1. Co1 In2 La6 Pt1 (001) (space group P-1, #2): ML-r2SCAN meta-GGA surface energy 0.72 J/m²
2. Ge5 Mg2 N8 (100) (space group P-42m, #111): ML-r2SCAN meta-GGA ionization potential 5.34 eV
3. PtP2O6 (space group P-1), O migration by the vacancy mechanism, charge: -2, path: the easiest: ML-r2SCAN on a learned potential's paths migration barrier 1.22 eV
4. ordered YAgSe0.5S1.5 (space group Aea2, #41), T/K = 300: ML-r2SCAN meta-GGA isotopically pure lattice thermal conductivity 1.19 W/(m K)
5. Mg2Ga2Se5 (space group R3m): ML-r2SCAN+U+rVV10 shear modulus 20.5 GPa
6. Al4 Ge1 P3 (space group P-4m2, #115): ML-r2SCAN meta-GGA estimated band gap 0.00 eV
7. Pd9 Pt1 Sn2 (space group P4/mmm, #123): ML-r2SCAN meta-GGA plasma frequency 3.07 eV
8. Sc2FeZnC (space group P4/mmm): ML-r2SCAN meta-GGA bulk modulus 115 GPa
9. Sr2Gd2Ni3O10 (space group I4/mmm): ML-r2SCAN meta-GGA energy of formation -2.36 eV per atom
10. Bi2 Mg2 Sr1 (space group P-3m1, #164), substitutional dysprosium on the strontium site (Dy_Sr): ML-HSE06 hybrid DFT (remark: further charges may be stable; 4f levels left out) transition level above valence band (+1/0) 1.13 eV
11. Ac4 Ba1 Ni1 S4 (space group Cmcm, #63): ML-r2SCAN meta-GGA plasma frequency 2.11 eV
12. amorphous Al0.6Si0.4O1.7 on GaAs: ML-r2SCAN with hybrid band edges (remark: a learned potential made the glass; this method failed a lab check) electron barrier 3.06 eV